compound & symmetry & system & theory & remark & result \\
\hline
InGaSb$_{2}$(001) [zincblende (100)] covered by YOF(01$\bar{1}$2) & - & - & ML-r2SCAN+rVV10 & this method failed a lab check & interfacial work of separation 0.44 J m-2 \\
CoAsS(010) covered by ZnO(10$\bar{1}$0) & - & - & ML-r2SCAN+rVV10 & this method failed a lab check & interfacial work of separation 1.04 J m-2 \\
ScAgTe$_{2}$ & P2$_{1}$/c & - & ML-r2SCAN+rVV10 & - & hole effective mass 0.43 m_e \\
Li$_{2}$U$_{2}$SeS$_{3}$ & Pm & - & ML-r2SCAN and HSE06 & - & ε(0) 18.3 \\
Ge10H14IN3O2 & Cc & - & ML-r2SCAN+rVV10 & - & predicted band gap 2.50 eV \\
Cu$_{2}$MnSnSe$_{4}$ & I$\bar{4}$2m & - & ML-DFT-r2SCAN & - & mean linear CTE at 300 K 8.9 10⁻⁶/K \\
AgLiI$_{2}$ & R$\bar{3}$m & - & ML-DFT-HSE06 & - & predicted band gap 3.42 eV \\
HoNiSb(110) with a ZrN(100) overlayer & - & - & ML-r2SCAN+rVV10 with HSE06 band edges & this method failed a lab check; 4f levels left out & Schottky barrier Φ$_{n}$ 0.28 eV \\
Th$_{2}$Cu$_{2}$Be & Cmmm & (010) facet & ML-r2SCAN+rVV10 & - & work function Φ 3.62 eV \\
amorphous scandium silicon oxynitride (Sc$_{0.52}$Si$_{0.48}$O$_{1.001}$N$_{0.493}$) & - & - & ML-DFT-r2SCAN & a learned potential made the glass & formation energy E$_{f}$ -2.63 eV atom⁻¹ \\
gallium in copper at 650 K & - & - & ML-DFT-r2SCAN & - & Gibbs energy of GB segregation -0.23 eV \\
LaCuOS(001) covered by Ba$_{2}$CaWO$_{6}$(112) & - & - & ML-r2SCAN+rVV10 & this method failed a lab check & interfacial work of separation 1.18 J m-2 \\